ML estimates (not simulated directly).

[ML-r²SCAN+rVV10 with HSE06 band edges] Re(0001)–KTaO3(110) interface: n-type Schottky barrier = -0.20 eV
[ML-r²SCAN+rVV10 with HSE06 band edges] CuZn(110) on TiO2(100) (rutile structure): n-type Schottky barrier = 0.29 eV
[ML-r²SCAN+rVV10 with HSE06 band edges] Hf(0001)–LiGaO2(100) interface: n-type Schottky barrier = 0.78 eV
[ML-r²SCAN+rVV10 with HSE06 band edges] W(110)–SnO(001) interface: n-type Schottky barrier = -0.08 eV